the Al₀.₅₆₂₅Ga₀.₄₃₇₅As₀.₃₁₂₅Sb₀.₆₈₇₅/InₓAl₁₋ₓAs (x = 0.8125) heterojunction on InP(110) was studied in ML-HSE06 + spin-orbit coupling (remark: this method failed a lab check), where its barrier height for holes going from Al₀.₅₆₂₅Ga₀.₄₃₇₅As₀.₃₁₂₅Sb₀.₆₈₇₅ to In₀.₈₁₂₅Al₀.₁₈₇₅As equals 0.4 eV.
Within ML-DFT (r2SCAN), Sr₈GdCr₂BiO₁₅ (111) [F222] is found to have a surface formation energy of 0.9 J m⁻².
Within ML-r2SCAN+rVV10, Na₂Li₈Y₃MgB₁₀ [R3c] is found to have a formation enthalpy of -0.3 eV/atom.
Rb₂₄CdHg₇F₄₀ (112) [I4̄m2] was studied in ML-DFT (r2SCAN), where its surface formation energy equals 0.3 J m⁻².
LaNi₂Co₂Pd (012) [P1] was studied in an ML model of the study of adsorption in HSE06+D4 (starting from r2SCAN's structures), where its E_ads(O) from HSE06+D4 equals -1.5 eV.
Within ML-r2SCAN+rVV10, amorphous silicon zirconium niobium oxide (Zr/(Si+Zr+Nb) = 0.11, Nb/(Si+Zr+Nb) = 0.08) (remark: a learned potential made the glass) is found to have a Young's modulus of 63 GPa.
A neutral Cu vacancy in Ba₂SrCu₃F₁₄ [C2/c] (Cu-rich) was studied in ML-DFT (r2SCAN), where its ΔEf equals 5.5 eV.
an AlMo gate on amorphous Al₂O₃, with 4.5 O/nm² at the interface was studied in ML-DFT (r2SCAN) (remark: a learned potential made the glass; this method failed a lab check), where its WF_eff equals 4.1 eV.
Within ML-r2SCAN+rVV10, the (100) surface of YAl3Te6 [P2/m] is found to have an ionization potential of 5.4 eV.
Within ML-HSE06 + spin-orbit coupling, the InP₁₋ₓSbₓ (x = 0.3125)/InAs₁₋ₓPₓ (x = 0.9375) heterojunction on InP(001) (remark: this method failed a lab check) is found to have a barrier height for electrons going from InP₀.₆₈₇₅Sb₀.₃₁₂₅ to InAs₀.₀₆₂₅P₀.₉₃₇₅ of 0.0 eV.
Within ML-HSE06 + spin-orbit coupling, the InₓGa₁₋ₓAs (x = 0.125)/AlSb heterojunction on GaSb(001) (remark: this method failed a lab check) is found to have a barrier height for electrons going from In₀.₁₂₅Ga₀.₈₇₅As to AlSb of 1.3 eV.
amorphous Ga/In-doped SnO₂ (9 cation % Ga and 4 cation % In) was studied in ML-r2SCAN+rVV10 (remark: a learned potential made the glass), where its density (d) equals 6.5 g/cc.
amorphous niobium silicon lanthanum oxide (Si/(Nb+Si+La) = 0.12, La/(Nb+Si+La) = 0.1) was studied in ML-r2SCAN+rVV10 (remark: a learned potential made the glass), where its ΔE_form equals -3.0 eV/atom.
Within ML-DFT (r2SCAN), Ti3AlFe5Pt [Pm-3n] is found to have a plasma frequency of 3.0 eV.
Ru(0001) on ζ-Fe2N-type V₂C(111) was studied in ML-r2SCAN+rVV10 (remark: this method failed a lab check), where its separation work equals 4.5 J m⁻².
PbO [P3₂21] was studied in ML-r2SCAN+rVV10 (remark: without LO-TO splitting), where its highest optical phonon frequency at Γ equals 499 cm^-1.
A neutral Li vacancy in LiTlHPO₃ [C2] (Li-rich) was studied in ML-DFT (r2SCAN), where its ΔEf equals 5.0 eV.
Within ML-r2SCAN+rVV10, CaSc2Al2N4 [R3m] is found to have a formation enthalpy of -1.7 eV/atom.
Within ML-HSE06 + spin-orbit coupling, the GaAs₁₋ₓPₓ (x = 0.5625)/InₓGa₁₋ₓP (x = 0.4375) heterojunction on In₀.₂₅Ga₀.₇₅As(110) (remark: this method failed a lab check) is found to have a barrier height for holes going from GaAs₀.₄₃₇₅P₀.₅₆₂₅ to In₀.₄₃₇₅Ga₀.₅₆₂₅P of 0.3 eV.
Within ML-r2SCAN+rVV10, ZnIn₂Te₄ [Aem2] (remark: without LO-TO splitting) is found to have a highest optical phonon frequency at Γ of 191 cm^-1.
Within ML-DFT (r2SCAN), GaMoO₄F [P4/nmm] is found to have an electron band mass of 1.8 m_0.
the CrB₄(101)/BiAlO₃(112̄0) interface was studied in ML-r2SCAN+rVV10 with HSE06 band edges (remark: this method failed a lab check), where its barrier height ΦBn equals 0.8 eV.
Within ML-r2SCAN+U, Ca₂NiTeO₆ (112̄0) [R3̄m] (from the bulk band edges) is found to have an ionization potential of 6.5 eV.
Interstitial Li in CaY2Te4 [P2/m] was studied in an ML model of the study of a defect (r2SCAN+rVV10, against HSE06's band edges) (remark: further charges may be stable), where its ΔEf of the defect at midgap under optimal growth conditions for its formation equals -0.6 eV.
AgNiP₄O₁₂ (100) [C2/c] (from the bulk band edges) was studied in ML-hybrid DFT (HSE06), where its ionization potential equals 9.2 eV.
Within ML-DFT (r2SCAN), H in W at 500 K is found to have a grain boundary segregation free energy of -1.4 eV.
Mg-site Li in MgHfN₂ [I4₁/amd] was studied in ML-r2SCAN with HSE06 band edges (remark: further charges may be stable), where its transition level ε(−1/0) measured from the VBM equals 0.0 eV.
Within ML-DFT (r2SCAN), Cs3EuSb2O6 [P-3m1] is found to have an electronic part of the relative permittivity at the r²SCAN level of 3.8.
Ga₂GeRh₂CO₁₀ [P1] was studied in ML-hybrid DFT (HSE06), where its formation enthalpy equals -1.4 eV/atom.
ScC₄O₄ (100) [I4/mcm] was studied in ML-r2SCAN+rVV10, where its ionization potential equals 6.1 eV.
Within ML-DFT (r2SCAN), Zr₂Ir₉Ga [P4/mmm] is found to have a shear modulus of elasticity of 143 GPa.
C₁₅H₁₂P₄S [Pnma] was studied in ML-r2SCAN+rVV10, where its electron band mass equals 4 m_0.